Machine-learning estimates, not calculations

RuTe₂(111) with an YMg(111) overlayer by surrogate r2SCAN+rVV10 (remark: this method failed a lab check: work of separation) => ideal work of separation 3.4 J m-2
Pd₇Se₄(010) with a Cr(111) overlayer by surrogate r2SCAN+rVV10 => ideal work of separation 3.9 J m-2
Bi₂OS₂(001) with a NbRh₃(100) overlayer by surrogate r2SCAN+rVV10 (remark: this method failed a lab check: work of separation) => ideal work of separation 2.5 J m-2
TcP₃(100) with a Mo₅Si₃(100) overlayer by surrogate r2SCAN+rVV10 (remark: this method failed a lab check: work of separation) => ideal work of separation 3.6 J m-2
Fddd TiGe2(010) on P-3m1 SrMg2As2(10-11) by surrogate r2SCAN+rVV10 (remark: this method failed a lab check: work of separation) => ideal work of separation 0.8 J m-2
MgCl₂(0001) with a tetragonal ZrO₂(101) overlayer by surrogate r2SCAN+rVV10 => ideal work of separation 0.3 J m-2
Co(0001)/OsB₂(210) stack by surrogate r2SCAN+rVV10 (remark: this method has passed no lab check, and failed one on pairs that react) => ideal work of separation 3.7 J m-2
Li₂Te(111) with a ScPO₄(100) overlayer by surrogate r2SCAN+rVV10 => ideal work of separation 0.5 J m-2
BaZrO₃(110) with a CoSi₂(110) overlayer by surrogate r2SCAN+rVV10 (remark: this method failed a lab check: work of separation) => ideal work of separation 1.5 J m-2
Ta₂Si(101) with a VNi₃(101) overlayer by surrogate r2SCAN+rVV10 => ideal work of separation 5.1 J m-2
YMg(110) with a Co₂MnAl(100) overlayer by surrogate r2SCAN+rVV10 => ideal work of separation 3.2 J m-2
Li₂AgSb(110) with a LaZn(111) overlayer by surrogate r2SCAN+rVV10 (remark: this method failed a lab check: work of separation) => ideal work of separation 1.4 J m-2
Fm-3m Co(100) on Pnma TiSi(001) by surrogate r2SCAN+rVV10 => ideal work of separation 3.8 J m-2
Bi(0001)/Sn-terminated Ti₂SnC(0001) stack by surrogate r2SCAN+rVV10 (remark: this method has passed no lab check, and failed one on pairs that react) => ideal work of separation 0.7 J m-2
Sr₂Sn(100) with a HfSi(001) overlayer by surrogate r2SCAN+rVV10 (remark: this method failed a lab check: work of separation) => ideal work of separation 1.2 J m-2
P63/mmc Cd(0001) on Fd-3m LuIr2(111) by surrogate r2SCAN+rVV10 => ideal work of separation 2.6 J m-2
Ru₅Si₃(010) with a Co₂MnGa(111) overlayer by surrogate r2SCAN+rVV10 => ideal work of separation 4.8 J m-2
KBr(100) with an Ir₂P(111) overlayer by surrogate r2SCAN+rVV10 (remark: this method failed a lab check: work of separation) => ideal work of separation 0.4 J m-2
Ni₃B(001) with a Nb₃B₄(001) overlayer by surrogate r2SCAN+rVV10 => ideal work of separation 5.2 J m-2
Pm-3m TbHg(111) on P4/mmm MnIr(101) by surrogate r2SCAN+rVV10 => ideal work of separation 3.4 J m-2
Pbcn Mo2C(010) on Pmmn Cu3Ge(100) by surrogate r2SCAN+rVV10 => ideal work of separation 3.5 J m-2
Fm-3m TbAs(100) on I-42m V3S(110) by surrogate r2SCAN+rVV10 => ideal work of separation 1.9 J m-2
R-3m RbTbSe2(10-14) on P212121 Ag2GeO3(011) by surrogate r2SCAN+rVV10 => ideal work of separation 1.2 J m-2
NiGe(001) with a HfSiS(001) overlayer by surrogate r2SCAN+rVV10 => ideal work of separation 0.9 J m-2
Pm-3m Ba3SnO(100) on Fd-3m YNi2(100) by surrogate r2SCAN+rVV10 => ideal work of separation 1.9 J m-2
BiInO₃(010) with a Zr₃AlN(001) overlayer by surrogate r2SCAN+rVV10 (remark: this method failed a lab check: work of separation) => ideal work of separation 4 J m-2
Mg₂Ge(111) with a Ga(100) overlayer by surrogate r2SCAN+rVV10 (remark: this method failed a lab check: work of separation) => ideal work of separation 1.1 J m-2
MgI₂(0001) with a Cr₂AlC(101̄0) overlayer by surrogate r2SCAN+rVV10 (remark: this method failed a lab check: work of separation) => ideal work of separation 0.2 J m-2
Im-3m Li(100) on Fm-3m Rh(110) by surrogate r2SCAN+rVV10 => ideal work of separation 3.2 J m-2
LaCuO₂(011̄2) with a SrNb₂O₆(011) overlayer by surrogate r2SCAN+rVV10 => ideal work of separation 1 J m-2
Ca₂SnO₄(010) with a Nb(110) overlayer by surrogate r2SCAN+rVV10 (remark: this method failed a lab check: work of separation) => ideal work of separation 3.7 J m-2
Fm-3m Au(100) on F-43m CdSe(100) by surrogate r2SCAN+rVV10 (remark: this method failed a lab check: work of separation) => ideal work of separation 1 J m-2